Properties predicted by machine learning for real and hypothetical materials (not first-principles results)

At the ML-r2SCAN+rVV10 with HSE06 band edges level, I-42d CuBS2 (101) on R-3m RbPrSe2 (10-14), coincidence cell 2 (remark: 4f levels left out) shows a valence offset (film less substrate) of 0.35 eV.
At the ML-HSE06 level, Ag3Sc3Y2Se4 (Pmmm) shows an estimated band gap of 0.00 eV.
At the ML-r2SCAN level, SnZn10Sc3Zr2 (Pmm2) (remark: without LO-TO splitting) shows a highest zone-center phonon of 266 cm-1.
At the ML-r2SCAN+rVV10 level, a-Zn-Ga-Hf-Si-O (cation ratio Zn:Ga:Hf:Si = 39:26:25:10) (remark: a learned potential made the glass) shows a Young's modulus of 105 GPa.
According to ML-r2SCAN with HSE06 band edges, a Pr monovacancy in PrAg2BS4 (I-4) (growth conditions giving the lowest defect formation energy) (remark: further charges may be stable) has a formation energy with Fermi level in mid gap of 0.29 eV.
According to ML-r2SCAN+rVV10, Cd12Hg5GeSe6S12 (Cm) has an estimated band gap of 0.46 eV.
At the ML-DD-RSH-CAM level, interstitial H in Cs2MoO2(Sb2O7) (Pmmn) (remark: further charges may be stable) shows a transition level above valence band (0/-1) of 5.49 eV.
According to ML-HSE06, Na2IF (P4/nmm) has an estimated band gap of 5.04 eV.